Ba2Sr2La2O (space group I4/mmm), Ba migration by the vacancy mechanism, charge: 2, path: the easiest | ML-r2SCAN+rVV10 on a learned potential's paths | migration barrier: 0.6 eV
Mg3Ga12Al (space group P4/mmm) | ML-DFT (r2SCAN) | shear modulus μ: 11 GPa
amorphous silicon zirconium boron aluminum oxide (Zr/(Si+Zr+B+Al) = 0.27, B/(Si+Zr+B+Al) = 0.15, Al/(Si+Zr+B+Al) = 0.09) | ML-DFT (r2SCAN) (remark: a learned potential made the glass) | static dielectric constant: 7.1
NbTiTl (space group #67), (001) face | ML-DFT (r2SCAN) | work function φ: 4.0 eV
Mg4ZnGa3Ag4 (space group Pmn21) | ML-r2SCAN+rVV10 | shear modulus μ: 27 GPa
Cr (space group #229), Cu at infinite dilution | ML-DFT (r2SCAN) | solution enthalpy referenced to the pure solute element: 0.9 eV
Ho3ZnN (space group #62), v_N× center, N-rich | ML-DFT (r2SCAN) | energy of formation: 4.7 eV
Gd15Au16ScO48 (space group R3) | ML-hybrid DFT (HSE06) | ΔEf: -1.8 eV atom⁻¹
interface of InGaAs (50% In) with In0.5Al0.5As0.5625P0.4375 (substrate: GaAs(001)) | ML-HSE06 + spin-orbit coupling (remark: this method failed a lab check) | valence band offset Ev(In0.5Ga0.5As) − Ev(In0.5Al0.5As0.5625P0.4375): 0.5 eV
a-HfAlON (21.5 at.% Hf, 19 at.% Al, 35.7 at.% O and 23.8 at.% N) | ML-r2SCAN+rVV10 (remark: a learned potential made the glass) | Young's modulus of elasticity: 169 GPa
ScHfC2 (space group I41/amd) | ML-DFT (r2SCAN) | electrical resistivity at 300 K: 11 micro-ohm cm
Li13La3 (space group #227) | ML-DFT (r2SCAN) | K0: 17 GPa
Sr5Ga5Br (space group P-6m2), (0001) surface | ML-RPBE | DFT-RPBE CO adsorption energy: -0.6 eV
a-SiAlBON (34.5 at.% Si, 3.1 at.% Al, 1.6 at.% B, 30.4 at.% O and 30.4 at.% N) | ML-DFT (r2SCAN) (remark: a learned potential made the glass) | static dielectric constant: 6.4
CdGaAlSe4 (space group P21/m), Sr on Al's site, in the growth that favours it most | ML-r2SCAN+rVV10 with HSE06 band edges (remark: further charges may be stable) | formation energy with the Fermi level at midgap: 1.8 eV
CaInO(BO3) (space group #62), (101) face | ML-DFT (r2SCAN) | specific surface energy: 0.9 J/m^2